Predictions of a model fitted to DFT for possibly hypothetical materials

ML-r²SCAN gives Ag2BrF8 [C2/m] an ε2 at 5 eV excluding the intraband (Drude) term of 0.731.
ML-r2SCAN+rVV10 gives BaBePtSb2 [P21/m] an ε2 at 5 eV excluding the intraband (Drude) term of 8.42.